Predictions of a model fitted to DFT for materials that may not exist.

Crystal & Symmetry & System & Method & Result \\
\hline
AlV6Ir16W & Cm & - & ML-r²SCAN & ε″ (interband, 1 eV) 50 \\
Zn2SnSiN4 & Pmn21 & (120) surface, from the bulk band edges & ML-r²SCAN & EA 3.9 eV \\